formula & space group & functional & result \\
\hline
ordered Sc2In0.5Ga0.5Ir & R-3m, rhombohedral & ML-DFT (r2SCAN) & Im ε_inter at ħω = 1.25 eV 17.8 \\
BaAs3Si2 & P6/mmm & ML-DFT (r2SCAN) & cohesive energy 3.78 eV/atom \\
CoAsF5 & C2/c, monoclinic & ML-r²SCAN+U & estimated E_g^dir 4.17 eV \\
YTi2H4 & Fd-3m, cubic & ML-DFT (r2SCAN) & Im ε_inter at ħω = 2 eV 15.6 \\